Estimates, from a fitted model

ML-estimated bandgap [electron volts]
K2NaGaF6 (R-3m) 8.90
Cd2NdVO6 (No. 36) 3.09
GeBiS2Br 1.58
RbSeO4 4.37
Ba0.999Eu0.001ClBr 6.93
Se2Pd0.9Ge0.1 0.79
lead iodate 3.76
BiAsSe3 0.85